These calculated values have been blurred a little, so none is exact

- monoclinic hafnium dioxide (#14), fluorine dopant on an oxygen site complexed with the nitrogen interstitial: approximate HSE06 hybrid DFT (remark: F_O–N_i can rearrange into a lower defect; N_i can rearrange into a lower defect) binding energy (F_{O}⁺ + N_{i}³⁺ -> (F_{O}-N_{i})⁴⁺, isolated defects minus complex) -0.2 eV